Neural-network predictions for materials that may not exist (not simulated directly).

Compound; Symmetry; Case; Method; Result
Li3F8 (011) surface; P2_1/c, #14; from the bulk band edges; ML-r2SCAN meta-GGA; IP 9.3 eV
Cu3AsTe4; I-42m, #121; -; ML-r2SCAN meta-GGA; predicted VBM–CBM gap 0.0 eV
Sc3Ta6C8; P-6m2; -; ML-r2SCAN meta-GGA; shear modulus 172 GPa
Ti5NbRh4; P4/mmm; -; ML-r2SCAN meta-GGA; free-carrier plasma frequency 4.1 eV
ZrMn11B; C2/m; -; ML-r2SCAN meta-GGA; free-carrier plasma frequency 1.4 eV
Sc2NiO4; I4/mmm, #139; -; ML-HSE06 hybrid DFT; high-frequency relative permittivity 4.4
MoRu2Cu; Cmcm; -; ML-r2SCAN meta-GGA; formation energy per atom 0.0 eV atom⁻¹
GdAl3; R32, #155; -; ML-r2SCAN meta-GGA; electron-phonon resistivity at 300 K 32 micro-ohm cm